Crystal & Space group & Method & Result \\
\hline
Ta$_{3}$Al$_{7}$O$_{18}$ & P$\bar{1}$, no. 2 & ML-r²SCAN & stiffness matrix element C$_{13}$ 130 GPa \\
SnAg$_{2}$Be$_{9}$S$_{12}$ & P$\bar{4}$m2, no. 115 & ML-r²SCAN & Debye temp. (from avg. phonon frequency) 630 K \\